Output of a DFT surrogate for known or invented materials (not first-principles results).

[ML-r2SCAN+rVV10] Fr3SnS3 (space group C2/m, no. 12): mean electron mass = 0.59 m_e